Estimated by a model fitted to DFT

2H-aluminium nitride, complex formed by a vanadium interstitial defect and a Be-for-Al substitution | estimated HSE06 hybrid DFT (remark: shallow levels aren't counted) | acceptor ionization energy (-/0): 5.01 eV
monoclinic HfO2, 1NN complex of Lu occupying one Hf site with an interstitial N atom | surrogate HSE06 (remark: shallow levels aren't counted) | -1/-2 level, VBM-referenced: 2.87 eV